Within ML-r²SCAN, the Mo₃Zn₂P(112̄0) surface (R3̄m, No. 166) is found to have a work function Φ of 4.38 eV.
Within ML-HSE, amorphous Ga68Sc24Ti8 oxide (remark: a learned potential made the glass) is found to have a predicted band gap Eg including band-tail states of 4.45 eV.
BaLaThTe₃ (P3m1, No. 156) was studied in ML-r²SCAN, where its G-modulus equals 22.5 GPa.
Within ML-r2SCAN+rVV10, FrFeTe₂ (Immm, No. 71) (temperature: 300) is found to have a κL (avg., isotopically pure, 300 K, r2SCAN-BTE) of 0.76 W/m-K.
Ti₇SnO₁₆ (I4̄m2, No. 119) was studied in ML-GGA-PBEsol, where its high-frequency relative permittivity equals 6.62.
ML WS₂ on a Mg(101̄0) electrode was studied in ML-r2SCAN+rVV10, where its unrelaxed work of adhesion equals 0.50 J m-2.
ordered In₀.₅Al₀.₅Te (C2/c, No. 15) was studied in ML-r²SCAN, where its clamped-ion permittivity ε∞ computed with the r2SCAN functional equals 10.4.
Within ML-r²SCAN, Ta2NbIr3O12 (Cmmm) is found to have an E_f of -2.03 eV per atom.
The (0001) surface of SrY2Ga6 (P6/mmm) was studied in ML-r²SCAN, where its E_surf equals 1.22 J m-2.
the Gd₂Mg₃Si₃O₁₂(201̄) surface (C2/c, No. 15) was studied in ML-r²SCAN, where its valence band maximum below the vacuum level equals 6.43 eV.
Within ML-r2SCAN with HSE06 band edges, a substitutional nitrogen impurity at the oxygen site in Ba₂HfO₄ (I4/mmm, No. 139) (remark: further charges may be stable) is found to have a (1+/0) CTL above the VBM of 1.35 eV.
Within ML-r2SCAN+rVV10, Os(0001)/NbN(001) (rock salt structure) (remark: this method failed a lab check) is found to have a work of separation (WoS) of 3.53 J m-2.
Within ML-r²SCAN, Ca16TiGe15O48 (P-1) is found to have an electron band mass of 0.46 m_e.
Within ML-r2SCAN+U, CuAlF₅ (C2/c, No. 15) (remark: without LO-TO splitting) is found to have a highest phonon wavenumber at q = 0 (without LO–TO splitting) of 702 cm^-1.
Within ML-r2SCAN+rVV10 with HSE06 band edges, HgIn(112̄0) (R3̄m)/ZrSiO₄(110) (I4₁/amd) (remark: this method failed a lab check) is found to have a φBn of 1.52 eV.
Na2Li2AgCl5 (Immm) was studied in ML-r²SCAN, where its G-modulus equals 15.1 GPa.
Within ML-r2SCAN+rVV10, SrAl₂ (P3̄m1, No. 164) is found to have a G-modulus of 35.2 GPa.
a film of CaCl₂(010) (Pnnm) on MgV₂O₆(001) (C2/m) was studied in ML-r2SCAN+rVV10 with HSE06 band edges, where its ΔEv (CaCl₂ relative to MgV₂O₆) equals 0.33 eV.
C₁₂H₁₁BrN₂Te₂ (P1̄, No. 2) was studied in ML-r2SCAN+rVV10, where its hole effective mass mp* equals 3.7 m_e.
C2/m Ni3Sn4(100) on Fddd RuGa2(010) was studied in ML-r2SCAN+rVV10 with HSE06 band edges (remark: this method failed a lab check), where its φBn equals 0.78 eV.
R-3c GaF3(10-14) on I-42d ZnSiAs2(101) was studied in ML-r2SCAN+rVV10 with HSE06 band edges, where its ΔEv (GaF₃ relative to ZnSiAs₂) equals -6.08 eV.
Within ML-r²SCAN, the lithium lanthanum tetraphosphate(100) surface (C2/c, No. 15) is found to have a valence band maximum below the vacuum level of 8.09 eV.
Within ML-r²SCAN, the ordered Sr₀.₅Ca₀.₅Si₀.₅Ge₀.₅N₂(0001) surface (P312, No. 149) is found to have a valence band maximum below the vacuum level of 3.06 eV.
Within ML-r²SCAN, the TaAlN₂(001) surface (Pmmn, No. 59) is found to have an E_surf of 2.07 J m-2.
Within ML-HSE, LaGa₁₂AsSe₁₀S₃ (P1, No. 1) is found to have a predicted band gap Eg of 1.96 eV.
A vacant aluminum site in CuCdAlS₃ (C222, No. 21) was studied in ML-HSE (remark: further charges may be stable), where its (0/1-) CTL above the VBM equals 0.59 eV.
The C–N exchange defect in Sn₂(CN₂)N₂ (Aea2, No. 41) (charge: 0) was studied in ML-r²SCAN, where its antisite pair formation energy (nearby sites) equals 2.66 eV.
Within ML-r2SCAN+rVV10, a NbTe₂(201̄) (C2/m)/ZrSi(111) (Cmcm) junction (remark: this method failed a lab check) is found to have a work of interfacial separation of 1.00 J m-2.
amorphous Zr65Al19N16 was studied in ML-r²SCAN (remark: a learned potential made the glass; the modulus is about 15% above a fully relaxed glass's), where its tensile modulus equals 118 GPa.
Ta₃Ge (Pnma, No. 62) was studied in ML-GGA-PBEsol, where its room-temperature resistivity equals 116 μΩ·cm.
Within ML-HSE, the Mg₂Cu(AsO₄)₂(310) surface (C2/m, No. 12) (from the bulk band edges) is found to have a valence band maximum below the vacuum level of 8.82 eV.
Within ML-r2SCAN+rVV10, InBrCl₂ (C2/c, No. 15) (remark: without LO-TO splitting) is found to have a highest phonon wavenumber at q = 0 (without LO–TO splitting) of 284 cm^-1.